ML-r²SCAN+rVV10 gives the (331) face of CuInAl$_{4}$S$_{8}$ (space group F$\bar{4}$3m) (from the bulk band edges) a valence band maximum below the vacuum level of 5.93 eV.
ML-HSE06 predicts that the (11$\bar{2}$0) face of K$_{3}$RbHf$_{5}$O$_{12}$ (space group P$\bar{3}$) (from the bulk band edges) has a valence band maximum below the vacuum level of 5.96 eV.
ML-HSE06 predicts that the (011) surface of TbMnMo5S8 (space group P1) (from the bulk band edges) (remark: 4f levels left out) has a valence band maximum below the vacuum level of 5.43 eV.
ML-r²SCAN predicts that the (11-2) surface of C12H26N6O8 (space group P-1) (from the bulk band edges) has a valence band maximum below the vacuum level of 6.25 eV.